This document contains no calculations or measurements, only machine-learned estimates of what each named method would give. Some random noise has been added.

Note that the estimated HSE06 pairwise binding energy for an extra Cl atom between lattice sites in the first coordination shell of the Ge-on-Mo substitution in bulk 2H-MoS2 (remark: all defects neutral) is 0.48 eV.
For reference, the estimated HSE06 neutral complex binding energy for an interstitial Li atom and the O_i defect on neighbouring sites in BeO (P63mc) is 4.6 eV.
Q: What is the estimated HSE06 binding energy for the first-neighbour pair formed by an added Hf atom on top of the layer and substitutional Bi on the S site in monolayer MoS2 (remark: all defects neutral)? A: 1.13 eV.
The estimated HSE06 data give the binding energy (cost of moving the two defects far apart, all species neutral) for a defect pair in ZnTe with the Pt-on-Zn substitution next to F at a site normally held by Te as 0.61 eV.
The estimated HSE06 value of the binding energy (energy released when two neutral defects form a neutral pair) for an extra Co atom on the monolayer in the first coordination shell of an added Zn atom on top of the layer in monolayer MoTe2 is 2.2 eV.
The value we adopt for the estimated HSE06 pair binding strength (energy by which the neutral pair lies below its separate neutral constituents) of the nearest-neighbour pair of Ga substituting for Al and an empty Al lattice site in AlAs (F-43m) is about 0.26 eV.
Estimated HSE06 neutral-pair binding energy (positive when the pair is more stable than its separate neutral parts) for a defect pair in zinc-blende GaSb with a single Cu atom replacing Ga next to Mn at an interstitial site: 1.5 eV.
The defect-pair binding energy (all species neutral, positive for attraction) that estimated HSE06 assigns to one H atom in place of a host C atom adjacent to substitutional Sr on the C site in C is 7.26 eV.
Applied to one Nb atom adsorbed on the sheet next to one C atom adsorbed on the sheet in monolayer MoS2 (remark: all defects neutral), estimated HSE06 gives the binding energy as 2.3 eV.
For the binding energy (separated minus paired, all defects neutral) of La2O3 (P-3m1) containing one Sr atom in place of a host La atom and one Sc atom in an interstitial position as nearest neighbours, estimated HSE06 yields 4.6 eV.
Question: For the H adatom directly beside Si substituting for Mo in monolayer MoSe2, what is the defect binding energy (pair and separate parts all uncharged, positive means bound) in estimated HSE06? Answer: about 2.0 eV.
For the Co_i defect captured by a vacant O site in α-Al2O3, estimated HSE06 gives the pair dissociation energy (energy needed to split the neutral pair into isolated neutral defects) as 4.13 eV.
According to estimated HSE06, the pair binding energy (neutral charge states, negative if unbound) for the nearest-neighbour configuration of Ag at a site normally held by W and Mg occupying one W site in monolayer WSe2 equals about 1.0 eV.
